ML estimates for materials that may not exist:

an ML model of a dielectric-dependent hybrid with spin–orbit coupling gives a SrHfO3/SrTi0.75Ge0.25O3 heterostructure (substrate: PbSnO3(001)) (remark: this method failed a lab check) a valence-band offset (SrHfO3 minus SrTi0.75Ge0.25O3) of -0.8 eV.

ML-r2SCAN+rVV10 with HSE06 band edges predicts that I4/mmm La2O2Te(101) on I4/mmm Pr2O2Te(103) (remark: 4f levels left out) has a valence-band offset (La2O2Te minus Pr2O2Te) of -0.1 eV.

ML-r2SCAN+rVV10 predicts that amorphous Al59Si25La8Cr8 oxide (remark: a learned potential made the glass) has a Young's modulus of elasticity of 108 GPa.

ML-DFT-HSE06 predicts that a Co_{La} center in La2O3 (P-3m1) (remark: further charges may be stable) has a charge-state transition level (0/−1) referenced to the VBM of 2.1 eV.

ML-DFT-r2SCAN gives NaBaAlWO6 (P-1) a clamped-ion dielectric permittivity ε(∞) of 4.1.

ML-DFT-r2SCAN gives LiScRh4In2(10-17) surface (R-3m) a WF of 4.0 eV.

ML-r2SCAN+rVV10 predicts that Si11H20HfClN2 (C2/c) has a conduction-band effective mass of 5 m₀.

ML-r2SCAN+rVV10, quasi-harmonic to first order gives CaSe (R3m) an average linear CTE at 300 K (r2SCAN) of 13 ppm/K.

an ML model of a learned potential predicts that silicon aluminum lanthanum oxynitride glass (Al/(Si+Al+La) = 0.17, La/(Si+Al+La) = 0.07, N/(N+O) = 0.39) has a density of 3.0 g/cc.

an ML model of a dielectric-dependent hybrid with spin–orbit coupling gives a β-(Al0.625Ga0.375)2O3/β-Al0.5In0.25Ga1.25O3 heterostructure (substrate: β-Al0.5Ga1.5O3(−201)) (remark: this method failed a lab check) a conduction-band offset (β-Al0.5In0.25Ga1.25O3 minus β-Al1.25Ga0.75O3) of -0.8 eV.

ML-DFT-r2SCAN predicts that NbRuCuSn (F-43m) has a conduction-band effective mass of 0.6 m₀.

ML-DFT-HSE06 predicts that Cr7F16 (R-3) has a predicted band-gap energy of 1.7 eV.

ML-HSE06 with spin–orbit coupling gives an Al0.375Ga0.625As0.8125Sb0.1875/GeSn (Sn fraction 0.0625) heterostructure (substrate: GaAs(001)) (remark: this method failed a lab check) a valence-band offset (Al0.375Ga0.625As0.8125Sb0.1875 minus Ge0.9375Sn0.0625) of -0.6 eV.

ML-DFT-r2SCAN gives Cd2Ge3O8 (C2/m) a clamped-ion dielectric permittivity ε(∞) of 3.9.

ML-DFT-r2SCAN gives Hf24MgTl7Os16(01-12) surface (R-3m) a surface formation energy of 2.0 J/m².

ML-DFT-r2SCAN gives beryllium in cobalt at 600 K a free energy of solute segregation to grain boundaries of -0.3 eV.